- Zn2TaAs3 [Cmc21]: ML-r²SCANh predicted band gap 1.3 eV
- Ta4Ti7Bi2O27 [P2]: ML-r2SCAN predicted band gap 2.8 eV